Machine-learning estimates for real and hypothetical materials (not calculations).

Formula & Space group & Functional & ab-plane effective electron mass [m_e] \\
\hline
CoMnF4 & I4/mcm & ML-r2SCAN+U & 3 \\